Machine-learning estimates, not calculations

Compound  Functional  Remark  Work of separation [J/m²]
cubic LaRu2(100) on face-centered cubic Au(100)  ML-r2SCAN+rVV10  -  2.96
rhombohedral Ti8C5(01-12) on tetragonal Ba2CaWO6(110)  ML-r2SCAN+rVV10  this method failed a lab check: work of separation  2.76